Machine-learning estimates, not calculations

compound  functional  remark  work of separation [J/m²]
body-centered cubic sodium(110)/orthorhombic strontium stannate (010) junction  estimated r2SCAN+rVV10  this method failed a lab check: work of separation  1.87